bismuth(III) telluride [C2/m], (100) surface plane, from the bulk band edges by ML-r2SCAN+rVV10 → ionization potential 5.1 eV